Values estimated by a neural network for possibly hypothetical materials (not simulated directly).

With ML-r²SCAN+rVV10 with HSE06 band edges, we obtain for a Ta₂Se₃(10-1)/ThOS(001) Schottky contact (remark: this method failed a lab check) a Schottky barrier Φn of -0.01 eV.

Calculations on a Co₂Si(001)/Rb₂Te(111) Schottky contact with ML-r²SCAN+rVV10 with HSE06 band edges (remark: this method failed a lab check) yield a Schottky barrier Φn of 0.48 eV.

With ML-r²SCAN+rVV10 with HSE06 band edges, we obtain for a NbB₂(0001)/MnPS₃(001) Schottky contact (remark: this method failed a lab check) a Schottky barrier Φn of 1.42 eV.

With ML-r²SCAN+rVV10 with HSE06 band edges, we obtain for a WN(0001)/Mg₃Sb₂(0001) Schottky contact (remark: this method failed a lab check) a Schottky barrier Φn of -0.24 eV.

Calculations on Fm-3m Ag(111) on Pnma Sr2Sn(001) with ML-r²SCAN+rVV10 with HSE06 band edges (remark: this method failed a lab check) yield a Schottky barrier Φn of 0.40 eV.

With ML-r²SCAN+rVV10 with HSE06 band edges, we obtain for a NiSb₂(010)/rhombohedral GeTe(11-20) Schottky contact (remark: this method failed a lab check) a Schottky barrier Φn of 0.70 eV.

Calculations on a Nb₃Sn(111)/CaTa₄O₁₁(10-12) Schottky contact with ML-r²SCAN+rVV10 with HSE06 band edges (remark: this method failed a lab check) yield a Schottky barrier Φn of 0.83 eV.

With ML-r²SCAN+rVV10 with HSE06 band edges, we obtain for Fm-3m Ag(110) on I-4 BAsO4(100) (remark: this method failed a lab check) a Schottky barrier Φn of 0.59 eV.

With ML-r²SCAN+rVV10 with HSE06 band edges, we obtain for a TiSi₂(021) (Cmcm)/orthorhombic BiVO₄(010) Schottky contact (remark: this method failed a lab check) a Schottky barrier Φn of 0.35 eV.

Calculations on Fm-3m Ac(110) on R-3m GeSb2Te4(0001) with ML-r²SCAN+rVV10 with HSE06 band edges (remark: this method failed a lab check) yield a Schottky barrier Φn of -0.02 eV.

With ML-r²SCAN+rVV10 with HSE06 band edges, we obtain for a TaN(10-10) (P-6m2)/CdZnTe₂(001) [zincblende (100)] Schottky contact (remark: this method failed a lab check) a Schottky barrier Φn of 1.65 eV.

Calculations on a VH₂(111)/InGaAs₂(100) [zincblende (110)] Schottky contact with ML-r²SCAN+rVV10 with HSE06 band edges (remark: this method failed a lab check) yield a Schottky barrier Φn of -0.10 eV.

With ML-r²SCAN+rVV10 with HSE06 band edges, we obtain for a Ta₃B₂(100)/Pb₂O₃(100) Schottky contact (remark: this method failed a lab check) a Schottky barrier Φn of 0.32 eV.

With ML-r²SCAN+rVV10 with HSE06 band edges, we obtain for I4/mmm Pt2Si(100) on P63/mmc Li3P(0001) (remark: this method failed a lab check) a Schottky barrier Φn of 0.25 eV.

With ML-r²SCAN+rVV10 with HSE06 band edges, we obtain for a Ba₃SnO(110)/SrMg₂Sb₂(0001) Schottky contact (remark: this method failed a lab check) a Schottky barrier Φn of 0.25 eV.

With ML-r²SCAN+rVV10 with HSE06 band edges, we obtain for a Hf₃AlN(001)/La₂Hf₂O₇(110) Schottky contact (remark: this method failed a lab check) a Schottky barrier Φn of 1.61 eV.

Calculations on a WN(10-10)/CuInO₂(01-12) Schottky contact with ML-r²SCAN+rVV10 with HSE06 band edges (remark: this method failed a lab check) yield a Schottky barrier Φn of 0.42 eV.

Calculations on an YPd₃(110)/As₂Se₃(010) Schottky contact with ML-r²SCAN+rVV10 with HSE06 band edges (remark: this method failed a lab check) yield a Schottky barrier Φn of 1.18 eV.

With ML-r²SCAN+rVV10 with HSE06 band edges, we obtain for P63/mmc Ta4AlC3(0001) on I-42m Cu2ZnSiTe4(001) (remark: this method failed a lab check) a Schottky barrier Φn of 0.58 eV.

Calculations on I41/amd Mo2N(001) on Immm RbO(011) with ML-r²SCAN+rVV10 with HSE06 band edges (remark: this method failed a lab check) yield a Schottky barrier Φn of 2.66 eV.

With ML-r²SCAN+rVV10 with HSE06 band edges, we obtain for a δ-NbN(100)/AgAlTe₂(110) Schottky contact (remark: this method failed a lab check) a Schottky barrier Φn of 1.09 eV.

With ML-r²SCAN+rVV10 with HSE06 band edges, we obtain for an ErAs(100)/c-BN(110) Schottky contact (remark: this method failed a lab check; 4f levels left out) a Schottky barrier Φn of 2.19 eV.

Calculations on a MoSi₂(110)/BaSrTi₂O₆(100) [perovskite (110)] Schottky contact with ML-r²SCAN+rVV10 with HSE06 band edges (remark: this method failed a lab check) yield a Schottky barrier Φn of 0.15 eV.

With ML-r²SCAN+rVV10 with HSE06 band edges, we obtain for an Au(100)/Zn₃Mo₂O₉(001) Schottky contact (remark: this method failed a lab check) a Schottky barrier Φn of 1.88 eV.

With ML-r²SCAN+rVV10 with HSE06 band edges, we obtain for a CuAu₃(100)/MgB₇(001) Schottky contact (remark: this method failed a lab check) a Schottky barrier Φn of 1.07 eV.

Calculations on a TiN(100)/ZnGa₂O₄(110) Schottky contact with ML-r²SCAN+rVV10 with HSE06 band edges (remark: this method failed a lab check) yield a Schottky barrier Φn of 0.50 eV.

Calculations on a ZrIr₃(110)/Ag₂SiS₃(001) Schottky contact with ML-r²SCAN+rVV10 with HSE06 band edges (remark: this method failed a lab check) yield a Schottky barrier Φn of 1.09 eV.

Calculations on Pm-3m LaB6(111) on Pnma SrCaGe(001) with ML-r²SCAN+rVV10 with HSE06 band edges (remark: this method failed a lab check) yield a Schottky barrier Φn of 0.63 eV.

With ML-r²SCAN+rVV10 with HSE06 band edges, we obtain for a NdB₆(111)/LiNbO₂(0001) Schottky contact (remark: this method failed a lab check; 4f levels left out) a Schottky barrier Φn of 2.25 eV.

Calculations on Pm-3m ScPt(110) on Pa-3 SrN2O6(100) with ML-r²SCAN+rVV10 with HSE06 band edges (remark: this method failed a lab check) yield a Schottky barrier Φn of 0.79 eV.

Calculations on a Mo₃Ge(100)/FeSe₂(101) Schottky contact with ML-r²SCAN+rVV10 with HSE06 band edges (remark: this method failed a lab check) yield a Schottky barrier Φn of 1.09 eV.

Calculations on a LaRh(010)/PbZrO₃(001) Schottky contact with ML-r²SCAN+rVV10 with HSE06 band edges (remark: this method failed a lab check) yield a Schottky barrier Φn of 0.30 eV.